Estimates, from a fitted model

# ML-estimated bandgap [eV]; ML-estimated polycrystalline bulk modulus [gigapascals]
NaLa2NbO6, 3.98 90
CdS0.54Se0.46, 2.01 57
Eu6SiS2Cl6O14, 2.67 69
DyAg2P2S6.95Zn0.05, 2.38 38
CuZn(CN)4, 4.34 42
Sr2FeMo0.25W0.75O6, 1.01 140
SrHgGeS4, 3.01 41
EuSeO4, 3.06 76